1. ZrTi2Zn2O8 (P21), hydrogen interstitial defect, defect formation energy minimized over growth conditions: ML-r2SCAN with HSE06 band edges (remark: further charges may be stable) E_form (EF at midgap) 0.0 eV
2. Mg2Sc3CrS8 (R-3m), chromium on the magnesium site, defect formation energy minimized over growth conditions: ML-r2SCAN+rVV10 with HSE06 band edges (remark: further charges may be stable) E_form (EF at midgap) 0.4 eV
3. Hg2Ge2AsP3 (C2), Al on Ge's site, in the growth that favours it most: ML-r2SCAN with HSE06 band edges (remark: further charges may be stable) E_form (EF at midgap) 0.6 eV
4. cubic KY3F10, fluorine-site oxygen, defect formation energy minimized over growth conditions: ML-r2SCAN with HSE06 band edges (remark: further charges may be stable) E_form (EF at midgap) 0.8 eV
5. Mg2ZnBeSe4 (I-42m), Zn vacancy, in the growth that favours it most: ML-r2SCAN+rVV10 with HSE06 band edges (remark: further charges may be stable) E_form (EF at midgap) 1.2 eV
6. lanthanum oxytelluride (I4/mmm), oxygen-site nitrogen: an ML model of the study of a defect (r2SCAN, against HSE06's band edges) (remark: further charges may be stable) defect formation enthalpy at mid-gap EF under the growth conditions most favourable to the defect -0.2 eV
7. CsTbS2 (R-3m), hydrogen interstitial defect: an ML model of the study of a defect (r2SCAN+rVV10, against HSE06's band edges) (remark: further charges may be stable) defect formation enthalpy at mid-gap EF under the growth conditions most favourable to the defect 1.5 eV
8. Sr3CaO4 (Cmmm), manganese interstitial defect, defect formation energy minimized over growth conditions: ML-r2SCAN with HSE06 band edges (remark: further charges may be stable) E_form (EF at midgap) 2.2 eV
9. NbAsS5 (C2/c), lithium interstitial defect, defect formation energy minimized over growth conditions: ML-r2SCAN+rVV10 with HSE06 band edges (remark: further charges may be stable) E_form (EF at midgap) 0.5 eV
10. Ge11RuSi12O48 (C2), ruthenium on the germanium site, defect formation energy minimized over growth conditions: ML-r2SCAN with HSE06 band edges (remark: further charges may be stable) E_form (EF at midgap) 1.7 eV
11. Zn2GeSiN4 (I-4), Ge on Zn's site, in the growth that favours it most: ML-r2SCAN with HSE06 band edges (remark: further charges may be stable) E_form (EF at midgap) 1.1 eV
12. Cd2SeS (P-4m2), selenium-site copper, defect formation energy minimized over growth conditions: ML-r2SCAN+rVV10 with HSE06 band edges (remark: further charges may be stable) E_form (EF at midgap) 1.4 eV
13. CdIn2Se2S2 (Pm-3m), indium-site vacancy, defect formation energy minimized over growth conditions: ML-r2SCAN+rVV10 with HSE06 band edges (remark: further charges may be stable) E_form (EF at midgap) 1.9 eV
14. Na4Li2Ca3Si3O12 (C2/c), oxygen-site vacancy, defect formation energy minimized over growth conditions: ML-r2SCAN with HSE06 band edges (remark: further charges may be stable) E_form (EF at midgap) 0.8 eV
15. antimony pentoxide (C2/c), oxygen-site vacancy, defect formation energy minimized over growth conditions: ML-r2SCAN with HSE06 band edges (remark: further charges may be stable) E_form (EF at midgap) -0.5 eV
16. Mo3S8 (P3m1), molybdenum interstitial, defect formation energy minimized over growth conditions: ML-r2SCAN+rVV10 with HSE06 band edges (remark: further charges may be stable) E_form (EF at midgap) 3.5 eV